P63/mmc Nb2AlC(0001) on I4/m Zr5Te4(100), fit 4 / ML-r2SCAN+rVV10 (remark: this method failed a lab check) / W$_{sep}$ 2.14 J m-2
CuIn$_{4}$Sc$_{5}$ in P4/mmm / ML-DFT (r2SCAN) / shear modulus μ 38.5 GPa
InN$_{9}$ in P$\bar{1}$ / ML-r2SCANh / static dielectric constant ε$_{0}$ 6.8
Au(110) [Fm$\bar{3}$m]/ScPt(111) [Pm$\bar{3}$m], coincidence cell 4 / ML-r2SCAN+rVV10 (remark: this method failed a lab check) / W$_{sep}$ 3.09 J m-2
Pd(100) contact to 1L Bi$_{2}$Se$_{3}$ / ML-r2SCAN+rVV10 with HSE06 band edges (remark: this method failed a lab check) / Schottky barrier Φ$_{n}$ -0.47 eV
bilayer of LuSeCl / ML-r2SCAN+rVV10 (remark: this method failed a lab check) / work of separation W$_{sep}$ 0.226 J m-2
PtTe contact to 1L Bi$_{2}$Te$_{3}$ / ML-r2SCAN+rVV10 / unrelaxed work of separation W$_{sep}$ 0.31 J m-2
LiSe$_{2}$Ta in P6$_{3}$/mmc, $\mathrm{As_{Se}}$ defect, under the most favorable growth conditions for the defect / ML-r2SCAN+rVV10 with HSE06 band edges (remark: further charges may be stable) / formation energy with the Fermi level at midgap 0.16 eV